Surrogate-model predictions

MnF2(101) on top of TeO2(101) | ML-predicted r²SCAN+rVV10 | ideal work of separation: 0.58 J m-2
K(100) on top of Na2Te(110) | ML-predicted r²SCAN+rVV10 (remark: this method failed a lab check: work of separation) | ideal work of separation: 0.29 J m-2
Cu(111) on BaO(110) (rock salt structure) | ML-predicted r²SCAN+rVV10 (remark: this method failed a lab check: a work of adhesion's change between two substrates) | ideal work of separation: 1.07 J m-2
CuZn(110)–TeO2(101) (paratellurite type) interface | ML-predicted r²SCAN+rVV10 (remark: this method failed a lab check: a work of adhesion's change between two substrates) | ideal work of separation: 0.72 J m-2
TaP(101) on top of CdCl2(0001) | ML-predicted r²SCAN+rVV10 (remark: this method failed a lab check: work of separation) | ideal work of separation: 0.28 J m-2
Cu6Sn5(001) on top of YB12(110) | ML-predicted r²SCAN+rVV10 | ideal work of separation: 2.33 J m-2
CuS(0001) on top of Ba2ZnAs2(110) | ML-predicted r²SCAN+rVV10 (remark: this method failed a lab check: work of separation) | ideal work of separation: 1.12 J m-2
SmSI(0001) on top of Sr3Ti2O7(001) | ML-predicted r²SCAN+rVV10 | ideal work of separation: 0.33 J m-2
MoSi2(110) on top of Ni(100) | ML-predicted r²SCAN+rVV10 | ideal work of separation: 4.54 J m-2
CaBr2(110) on top of ZnTe(110) | ML-predicted r²SCAN+rVV10 | ideal work of separation: 0.28 J m-2
NbTe2(20-1) on top of monoclinic MoO2(010) | ML-predicted r²SCAN+rVV10 | ideal work of separation: 0.34 J m-2
P63/mmc Cr2AlC(0001) on P63/mcm Ta5N6(0001) | ML-predicted r²SCAN+rVV10 | ideal work of separation: 2.78 J m-2